Task: estimate the ML-hybrid DFT (HSE06) result for Ca$_{3}$Dy$_{2}$O (Cmcm, orthorhombic) (remark: 4f levels left out).
Answer: predicted energy band gap 0.00 eV

Task: estimate the ML-r2SCAN+rVV10 result for BiFe$_{2}$F$_{3}$ (C2/m, monoclinic).
Answer: formation energy from the elements -1.61 eV atom⁻¹

Q: What does ML-DFT (r2SCAN) give for Ge in the Cu matrix (T = 800 K)?
A: The free energy change per solute atom on segregation from the bulk to grain boundaries is -0.38 eV.

Q: What does ML-r2SCAN+rVV10 give for MgScGaCl$_{6}$ (P-31c, trigonal)?
A: The effective mass of holes is 0.85 m_0.